Estimated by a model fitted to DFT

monoclinic hafnium(IV) oxide (space group P2₁/c), interstitial F atom adjacent to an interstitial Cu atom (Fᵢ–Cuᵢ) by ML-HSE06 (remark: shallow levels aren't counted) -> trap depth Ec − Et (2+/+) 4.7 eV